Approximate values: calculated results with some random noise added.

With exchange and correlation described by approximate r²SCAN, the E(4+/2+) - E_VBM for the C_O–S_O center in beta-Ga2O3 (C2/m, No. 12) (remark: C_O–S_O(+4) may not be converged; the host may rearrange around C_O–S_O(+4)) is 0.49 eV.
Question: For the V_O–V_O center in ordered Hf0.5Zr0.5O2 (Pc, No. 7, compositionally ordered alloy), what is the E(0/2-) - E_VBM in approximate PBE0? Answer: about 5.34 eV.
According to approximate HSE06, the E(3+/1+) - E_VBM for the Si_C–N_i center in 4H-SiC (remark: Si_C–N_i(+3) can rearrange into a lower defect; Si_C–N_i can rearrange into a lower defect) equals about 1.33 eV.
For reference, the approximate HSE06 E(5+/4+) - E_VBM for the C_O–Ti_Al center in corundum (Al2O3) (remark: C_O–Ti_Al(+5) may not be converged; C_O–Ti_Al(+4) may not be converged) is about 0.87 eV.
Applied to the Ge_La–Hf_La center in hexagonal La2O3 (remark: the host may rearrange around Ge_La–Hf_La(0)), approximate PBE0 gives the E(2+/0) - E_VBM as about 3.68 eV.
The short answer is that the approximate PBE0 E(0/2-) - E_VBM for the Ge_Zr–Si_Zr center in baddeleyite (ZrO2) is 4.46 eV.
The approximate PBE0 number for the E(0/2-) - E_VBM of the F_O–P_Si center in α-quartz SiO2 (P3221, No. 154) is 7.09 eV.
The approximate r²SCAN prediction for the E(1+/0) - E_VBM of the Ca_Ga–Mg_Ga center in wurtzite GaN (P63mc, No. 186) (remark: the host may rearrange around Ca_Ga–Mg_Ga(+1)) is about -1.22 eV.
